Estimated by a model fitted to DFT

{"compound": "monoclinic HfO2", "space_group": "P21/c", "system": "S on O's site next to interstitial Fe", "method": "surrogate HSE06 hybrid DFT", "binding energy (positive if they attract) (S_O(0) + Fe_i(0) → S_O–Fe_i(0)) [eV]": 0.46}
{"compound": "ZrO2", "space_group": "#14", "system": "oxygen-vacancy-assisted migration of oxygen-site arsenic, monoclinic, charge state -1", "method": "surrogate r2SCAN meta-GGA", "migration barrier [eV]": 3.05}